formula; theory; remark; formation energy [eV/atom]
amorphous Si₁₃B₆₈H₁₉ (at.%, ρ = 1.728 g/cm³); ML-r2SCAN+rVV10; a learned potential made the glass; 0.20
amorphous Fe59Ni31Zr10; ML-r2SCAN; a learned potential made the glass; 0.01
amorphous Al50Sn42In8 oxide; ML-r2SCAN+rVV10; a learned potential made the glass; -2.41
amorphous Mo75Ba25 oxide; ML-r2SCAN+rVV10; a learned potential made the glass; -2.56
amorphous Nb86B14 oxide; ML-r2SCAN+rVV10; a learned potential made the glass; -2.79
amorphous (La₂O₃)₀.₆₆₄(HfO₂)₀.₂₇₆(B₂O₃)₀.₀₆; ML-r2SCAN+rVV10; a learned potential made the glass; -3.66
amorphous Si₀.₆₈La₀.₂₅B₀.₀₇O₁.₆₂₈N₀.₁₄₂; ML-r2SCAN+rVV10; a learned potential made the glass; -2.98
amorphous As22Ga19S37Te22; ML-r2SCAN+rVV10; a learned potential made the glass; -0.27
amorphous Si₂₂C₄₄H₃₄ (at.%, ρ = 2.104 g/cm³); ML-r2SCAN+rVV10; a learned potential made the glass; 0.12
amorphous Ga₂₇Ge₂₉Si₁₅Te₂₉; ML-r2SCAN+rVV10; a learned potential made the glass; -0.01
amorphous Al₁₉As₇Te₉Se₆₅; ML-r2SCAN+rVV10; a learned potential made the glass; -0.35
amorphous Ge₄₄Si₁₇As₁₃Te₂₆; ML-r2SCAN+rVV10; a learned potential made the glass; 0.10
amorphous (ZrO₂)₀.₄₉(WO₃)₀.₃₃(HfO₂)₀.₁₈; ML-r2SCAN+rVV10; a learned potential made the glass; -3.09
amorphous Zr39Ti29Ta29Ge3 oxide; ML-r2SCAN+rVV10; a learned potential made the glass; -3.31
amorphous Ag40Zn29Hf24Sn7 oxide; ML-r2SCAN+rVV10; a learned potential made the glass; -1.96
amorphous Ni84Ta11Ba5 oxide; ML-r2SCAN+rVV10; a learned potential made the glass; -1.83
amorphous In₃₂Ge₂₃Sb₂₄Se₂₁; ML-r2SCAN+rVV10; a learned potential made the glass; -0.13
amorphous Hf₀.₆₅Zr₀.₂₄Al₀.₁₁O₁.₂₅₁N₀.₄₆₃; ML-r2SCAN+rVV10; a learned potential made the glass; -3.09
amorphous (Ga₂O₃)₀.₁₉₃(WO₃)₀.₃₄₇(MgO)₀.₃₂(In₂O₃)₀.₁₄; ML-r2SCAN+rVV10; a learned potential made the glass; -2.22
amorphous Te₇₅Se₂₅ (at.%); ML-r2SCAN+rVV10; a learned potential made the glass; 0.11
a-BSiZrOxNy (B:Si:Zr = 49:43:8, O:N = 53:47); ML-r2SCAN+rVV10; a learned potential made the glass; -1.89
amorphous Si₅₆N₂₁H₂₃ (at.%, ρ = 2.024 g/cm³); ML-r2SCAN+rVV10; a learned potential made the glass; -0.23
amorphous (In₂O₃)₀.₃₈₉(ZnO)₀.₃₇₅(SnO₂)₀.₁₃₉(WO₃)₀.₀₉₇; ML-r2SCAN+rVV10; a learned potential made the glass; -1.78
amorphous Si₀.₉₄Mg₀.₀₆O₁.₀₉₄N₀.₅₆₄; ML-r2SCAN+rVV10; a learned potential made the glass; -2.22